To the reader: each result here is what a machine-learned model estimates the named functional would give, not a calculation or measurement. Some random noise has been added.

The ML-estimated HSE06 defect binding energy (pair and separate parts all uncharged, positive means bound) for interstitial Fe and substitutional Cd on the Ge site in adjacent positions in the SiGe lattice is 1.4 eV.
The ML-estimated r2SCAN relaxed work of separation (impurity left on the energetically preferred surface) for Cu(111) in contact with LiF(110) (rock salt structure) across an interface containing O at an areal density of 6.3 nm^-2 (remark: not checked against measurements) is about 0.45 J/m².
[ML-estimated HSE06] The trapping energy (energy released when the neutral cluster binds one more neutral interstitial) for a cluster of three N substituted next to a vacancy in Si (Fd-3m) with an interstitial Ni atom attached is 1.8 eV.
Estimated neutral-state binding energy for the Al interstitial in the first coordination shell of P at a site normally held by Ce in CeO2 (ML-estimated HSE06): 4.1 eV.
For the Ru_i defect sitting between the Li (bcc) film and the Ge(111) surface (remark: an idealized interface), the ML-estimated r2SCAN energy of segregation (dopant at the optimal interface site minus dopant in the semiconductor) is -1.3 eV.
Question: For the amorphous Ti0.8Zr0.2O2/Ge(001) heterointerface hosting N on the Ge sublattice (remark: an idealized interface; a learned potential made the glass), what is the segregation energy (final minus initial energy as the dopant leaves the semiconductor interior for the best interface site) in ML-estimated r2SCAN? Answer: -1.4 eV.
Applied to AlAs (F-43m) containing an interstitial O atom and Sc on the Al sublattice as nearest neighbours, ML-estimated HSE06 gives the pairing energy (isolated neutral defects minus neutral pair, positive if bound) as 1.3 eV.
In the case of wurtzite GaN containing Sb substituting for N and one H atom in place of a host N atom as nearest neighbours, the defect binding energy (pair and separate parts all uncharged, positive means bound) from ML-estimated HSE06 is about 0.47 eV.
Result for a complex of one Sc atom in place of a host Si atom and an extra Na atom between lattice sites at nearest-neighbour separation in Si (Fd-3m), ML-estimated HSE06 level, pair stabilization energy (energy saved by combining two neutral defects into a neutral complex): 1.8 eV.
ML-estimated r2SCAN puts the interfacial segregation energy for substitutional Mg where HfRh meets Si(111) (remark: an idealized interface) at -3.4 eV.
With ML-estimated r2SCAN, the best-site segregation energy (interface minus semiconductor interior) for interstitial H placed at the Ni3Ge (Cu3Au type)-on-Si(110) interface (remark: an idealized interface) is about -1.0 eV.
Next is the Co(0001)/CaF2(111) (fluorite structure) interface with Si impurities at 6.6e14 cm⁻² (remark: this method failed a lab check: a work of adhesion's change between two substrates), where ML-estimated r2SCAN+rVV10 puts the impurity-modified work of separation at 0.5 J/m².
System: the nearest-neighbour pair of an extra Fe atom between lattice sites and substitutional Ti on the Si site in Si; functional: ML-estimated HSE06; neutral-pair binding energy: 1.95 eV.
For a system consisting of substitutional Si on the O site paired with an interstitial W atom at nearest-neighbour distance in α-Al2O3 (remark: all defects neutral), the ML-estimated HSE06 binding energy is 5.2 eV.
We report the ML-estimated r2SCAN best-site segregation energy (interface minus semiconductor interior) for Li (bcc) on Ge(110) with interstitial N at the interface (remark: an idealized interface) as about -3.0 eV.
In ML-estimated r2SCAN, the bulk-to-interface transfer energy (dopant energy at the best interface site minus that in the semiconductor) associated with the Cr_i defect in the interfacial region of PdGe/Si(001) (remark: an idealized interface) is -1.7 eV.
Q: What is the ML-estimated HSE06 defect-pair binding energy for the Li interstitial and a single H atom replacing Si in adjacent positions in the silicon lattice (remark: all defects neutral)? A: 2.0 eV.
